Machine-learning estimates for possibly hypothetical materials.

ML-r2SCAN meta-GGA run on SnTiZn2 (Fm-3m) finished: 700–1350 nm absorption cross section per volume of a sphere in water in the small-particle limit = 4.96 μm²/μm³